| formula | space group | case | theory | result |
|---|---|---|---|---|
| Fe6NiGa | P-6m2 | - | ML-r²SCAN | unscreened plasma energy (minimum over polarisation directions) 4.6 eV |
| Y4CoIn3 | P4/mmm | - | ML-r²SCAN | volume magnetization μ0M 0.05 T |
| CsRbTe2O2F10 | P1 | - | ML-r²SCAN | magnetization M 0.00 μB per atom |
| HfZrTiPd4Te4 | Pm | - | ML-r²SCAN | second-order elastic constant C11 118 GPa |
| NaSr2NH2 | Pnma | at a temperature of 300 K | ML-r²SCAN | median group speed of heat-conducting phonon modes 2.3 km/s |
| Pb4Cu(SeO4)2(OH)6 | P-1 | - | ML-r²SCAN | predicted rate of change of the minimum vertical gap with the natural logarithm of volume 0.7 eV |
| Cr8AlSe4 | I4/m | - | ML-r²SCAN | second-order elastic constant C66 37 GPa |
| Nb14MoIn | P4/mmm | - | ML-r²SCAN | R at λ = 633 nm 65 % |